{"formula": "InNi₄Ca₂Si₃", "sg": "P4̄m2", "case": "neutral vacancy on the indium sublattice (VIn), in the indium-rich limit", "xc": "ML-DFT-r2SCAN", "ΔEf [eV]": 1.26}
{"formula": "Rh₅LaSb₂", "sg": "Immm", "case": "neutral vacancy on the lanthanum sublattice (VLa), in the lanthanum-rich limit", "xc": "ML-DFT-r2SCAN", "ΔEf [eV]": 5.10}
{"formula": "Cu₂V₃CaGeS₉", "sg": "P4₂/m", "case": "neutral vacancy on the sulfur sublattice (v(S)), in the sulfur-rich limit", "xc": "ML-DFT-HSE06", "ΔEf [eV]": 1.84}
{"formula": "AcSeO₄", "sg": "C2", "case": "neutral vacancy on the oxygen sublattice (VO), in the oxygen-rich limit", "xc": "ML-DFT-r2SCAN", "ΔEf [eV]": 1.64}
{"formula": "NpZr4N5", "sg": "I4/m", "case": "neutral N vacancy, N-rich", "xc": "ML-DFT-r2SCAN", "ΔEf [eV]": 3.72}
{"formula": "KAl3Zn8Ag33", "sg": "P3m1", "case": "neutral K vacancy, K-rich", "xc": "ML-DFT-r2SCAN", "ΔEf [eV]": 1.34}
{"formula": "ordered MgSn₀.₅Si₀.₅N₂", "sg": "Pmn2₁", "case": "neutral vacancy on the silicon sublattice (VSi), in the silicon-rich limit", "xc": "ML-DFT-r2SCAN", "ΔEf [eV]": 9.39}
{"formula": "spinel In₂MnO₄", "case": "neutral vacancy on the oxygen sublattice (VO), in the oxygen-rich limit", "xc": "ML-r2SCAN+U", "ΔEf [eV]": 4.61}
{"formula": "V₂AsAu₃Se₃O₁₅", "sg": "C2/m", "case": "neutral vacancy on the oxygen sublattice (v(O)), in the oxygen-rich limit", "xc": "ML-DFT-r2SCAN", "ΔEf [eV]": 1.65}
{"formula": "InPS", "sg": "C2/m", "case": "neutral S vacancy, S-rich", "xc": "ML-r2SCAN+rVV10", "ΔEf [eV]": 2.01}
{"formula": "AlGaMnSmGe", "sg": "P4/nmm", "case": "neutral vacancy on the samarium sublattice (VSm), in the samarium-rich limit", "xc": "ML-DFT-r2SCAN", "ΔEf [eV]": 3.59}
{"formula": "OsZr₆Sb₂", "sg": "P6̄2m", "case": "neutral vacancy on the osmium sublattice (VOs), in the osmium-rich limit", "xc": "ML-DFT-r2SCAN", "ΔEf [eV]": 2.42}
{"formula": "SnCo₃Ni₂", "sg": "P3̄m1", "case": "neutral vacancy on the cobalt sublattice (VCo), in the cobalt-rich limit", "xc": "ML-DFT-r2SCAN", "ΔEf [eV]": 0.52}
{"formula": "InGeSe", "sg": "R3̄m", "case": "neutral vacancy on the selenium sublattice (VSe), in the selenium-rich limit", "xc": "ML-r2SCAN+rVV10", "ΔEf [eV]": 2.71}
{"formula": "Sr₄GeS₂", "sg": "I4₁/amd", "case": "neutral vacancy on the germanium sublattice (VGe), in the germanium-rich limit", "xc": "ML-DFT-r2SCAN", "ΔEf [eV]": 2.50}
{"formula": "Ti₃K₅ON₅", "sg": "C2", "case": "neutral vacancy on the nitrogen sublattice (VN), in the nitrogen-rich limit", "xc": "ML-DFT-r2SCAN", "ΔEf [eV]": 3.73}
{"formula": "Al₂Ho₂SrO₇", "sg": "I4/mmm", "case": "neutral vacancy on the oxygen sublattice (VO), in the oxygen-rich limit", "xc": "ML-DFT-r2SCAN", "ΔEf [eV]": 6.81}
{"formula": "Ag₆GeO₈Mo", "sg": "I4mm", "case": "neutral vacancy on the silver sublattice (VAg), in the silver-rich limit", "xc": "ML-DFT-r2SCAN", "ΔEf [eV]": 0.59}
{"formula": "ordered BaSrAs₂Se₂.₅S₂.₅", "sg": "P2₁/c", "case": "neutral vacancy on the sulfur sublattice (VS), in the sulfur-rich limit", "xc": "ML-HSE06+D3", "ΔEf [eV]": 1.59}
{"formula": "Ca7Be7Si21PtAu3", "sg": "P4mm", "case": "neutral Ca vacancy, Ca-rich", "xc": "ML-DFT-r2SCAN", "ΔEf [eV]": 3.30}
{"formula": "MnLiNa₂O₄", "sg": "P4₂/mnm", "case": "neutral vacancy on the oxygen sublattice (VO), in the oxygen-rich limit", "xc": "ML-r2SCAN+rVV10", "ΔEf [eV]": 3.18}
{"formula": "Sr2CoO4", "sg": "I4/mmm", "case": "neutral O vacancy, O-rich", "xc": "ML-r2SCAN+U", "ΔEf [eV]": 0.95}
{"formula": "Zr₃Sb", "sg": "P4₂/nbc", "case": "neutral vacancy on the antimony sublattice (VSb), in the antimony-rich limit", "xc": "ML-DFT-r2SCAN", "ΔEf [eV]": 4.25}
{"formula": "SrCaGaGe", "sg": "Amm2", "case": "neutral Ca vacancy, Ca-rich", "xc": "ML-DFT-r2SCAN", "ΔEf [eV]": 2.51}
{"formula": "HfTa3C4", "sg": "Pm-3m", "case": "neutral Hf vacancy, Hf-rich", "xc": "ML-DFT-r2SCAN", "ΔEf [eV]": 5.10}
{"formula": "ScMgYO₄", "sg": "Pnma", "case": "neutral vacancy on the scandium sublattice (VSc), in the scandium-rich limit", "xc": "ML-DFT-r2SCAN", "ΔEf [eV]": 13.92}
{"formula": "PbBiO₅P", "sg": "P1̄", "case": "neutral vacancy on the phosphorus sublattice (VP), in the phosphorus-rich limit", "xc": "ML-r2SCAN+rVV10", "ΔEf [eV]": 11.87}
{"formula": "Pr₃CI₅", "sg": "P1̄", "case": "neutral vacancy on the carbon sublattice (VC), in the carbon-rich limit", "xc": "ML-r2SCAN+rVV10", "ΔEf [eV]": 1.62}
{"formula": "ZrCu₄Se₄", "sg": "I4̄2m", "case": "neutral vacancy on the selenium sublattice (VSe), in the selenium-rich limit", "xc": "ML-r2SCAN+rVV10", "ΔEf [eV]": 3.66}
{"formula": "AlCu₃LiSbO₆", "sg": "P6̄c2", "case": "neutral vacancy on the copper sublattice (VCu), in the copper-rich limit", "xc": "ML-DFT-r2SCAN", "ΔEf [eV]": 0.95}
{"formula": "ordered K₁.₅Na₁.₅NO₄", "sg": "Pbcn", "case": "neutral vacancy on the oxygen sublattice (VO), in the oxygen-rich limit", "xc": "ML-DFT-r2SCAN", "ΔEf [eV]": 2.12}
{"formula": "Ru₅La", "sg": "P6/mmm", "case": "neutral vacancy on the ruthenium sublattice (VRu), in the ruthenium-rich limit", "xc": "ML-DFT-PBEsol", "ΔEf [eV]": 0.93}